Estimates, from a fitted model

For each compound: ML-estimated bulk modulus K [GPa]; ML-estimated Young modulus [GPa]; ML-estimated thermal conductivity [W/(m K)]; ML-estimated highest Γ-point phonon frequency [cm⁻¹]
Li3N8Nd2P3 = 131, 200, 4.51, 1058
AgNdSe2 = 57, 63, 0.92, 180
AsLa2NiS6 = 64, 78, 1.00, 387
CSr2 = 32.3, 37.8, 3.31, 359
Ga5Sb3Te3 = 46.3, 63, 3.94, 239
Al2CrO6 = 86, 142, 8.6, 1008
SnTe3Ti = 29.0, 43.5, 0.83, 246
Eu2H9K3 = 18.5, 33.7, 3.22, 1282
CGd3O16PbV4 = 114, 110, 1.65, 1173
Li50N2 = 13.5, 10.7, 61, 409
Pr0.5Sm0.5 = 33.8, 44.6, 8.9, 117
LiSc4TmO8 = 149, 189, 2.90, 733
CaCu2 = 64, 63, 83, 222
Co0.08Pb0.92TeO3 = 39.3, 50.0, 1.02, 711
PSi4Ti = 123, 222, 28.2, 445
Bi5MgNd3 = 61, 63, 8.3, 188
C2Ce3HfSn2 = 82, 113, 4.98, 524
Ni3S = 152, 151, 11.8, 392
Pd3O4 = 174, 121, 13.2, 601
BaF3Na = 55, 74, 2.69, 339
LaO0.1Te0.9 = 63, 62, 12.0, 224
Ge0.0368Hf0.8832Se = 112, 145, 3.49, 224
GaN22Na3P12 = 128, 186, 9.2, 1303
LaMg7O12 = 138, 200, 4.27, 772